All results below come from a machine-learned surrogate that estimates what the named method would give; none is a calculation or measurement. Some random noise has been added.

The entry for one Nb atom in place of a host Ge atom paired with interstitial vanadium at nearest-neighbour distance in SiGe records the estimated HSE06 binding energy (separated minus paired, all defects neutral) as 1.9 eV.
This section concerns germanium containing the Nb_i defect attached to a single C4V defect, whose neutral-interstitial binding energy in estimated HSE06 is 5.3 eV.
Within the estimated HSE06 approximation, the neutral-pair binding energy for germanium with Te occupying one Ge site sitting right next to an interstitial Ru atom takes the value about 0.97 eV.
The estimated HSE06 number for the neutral-pair binding energy of the Nb_Ge substitutional defect and one Fe atom in an interstitial position in adjacent positions in the germanium lattice is 1.77 eV.
For the Hf_Si substitutional defect and a substitutional C atom on neighbouring sites in Si (remark: all defects neutral), estimated HSE06 gives the binding energy as 1.3 eV.
If estimated HSE06 is used for the defect in Ge made by adding interstitial Hf to a vacant site bordered by one As in substitutional positions (remark: all defects neutral), the resulting interstitial trapping energy is 3.33 eV.
For the complex formed when one S atom in an interstitial position joins the vacancy-dopant cluster GeV in silicon, estimated HSE06 gives the interstitial binding energy (relative to the existing neutral cluster and a distant neutral interstitial, positive if bound) as 5.04 eV.
The interstitial detachment energy (cost of moving the added interstitial far from the cluster, all species neutral) obtained with estimated HSE06 for the N interstitial trapped by the Sn2V cluster in silicon is 3.5 eV.
The entry for a pair of adjacent defects in Si (Fd-3m) comprising Cl at an interstitial site and substitutional Y (remark: all defects neutral) records the estimated HSE06 pair binding energy as 2.38 eV.
In this work, the neutral complex binding energy for the Co_i defect and the Mg_Si substitutional defect in adjacent positions in the SiGe lattice at the estimated HSE06 level is 1.85 eV.
[estimated HSE06] The neutral binding energy (referenced to the two isolated neutral defects, positive if pairing is favoured) for the nearest-neighbour pair of one Nb atom in an interstitial position and one F atom in place of a host Si atom in SiGe is 2.4 eV.
The entry for the first-neighbour pair formed by one Zn atom in an interstitial position and an interstitial Ti atom in germanium records the estimated HSE06 pair binding strength (energy by which the neutral pair lies below its separate neutral constituents) as about 1.07 eV.
For a system consisting of a complex of the Pd interstitial and Sn on the Ge sublattice at nearest-neighbour separation in Ge, the estimated HSE06 neutral-pair binding energy (positive when the pair is more stable than its separate neutral parts) is -0.1 eV.
[estimated HSE06] The trap binding energy (last interstitial only, all species neutral, positive if trapped) for interstitial S bound to a vacant site bordered by one Be in substitutional positions in silicon is 6.0 eV.
For the interstitial binding energy (relative to the existing neutral cluster and a distant neutral interstitial, positive if bound) of one Mo atom in an interstitial position bound to a vacancy whose nearest neighbours include four Be in silicon, estimated HSE06 yields about 2.82 eV.
